Estimates for ideal, clean interfaces

[ML-estimated r2SCAN+rVV10] I4/mmm In(101) on Fm-3m ScB12(111): interfacial work of separation = 2.1 J m-2
[ML-estimated r2SCAN+rVV10] I-42d CuGaS2(101) on Fm-3m PbTe(110): interfacial work of separation = 0.6 J m-2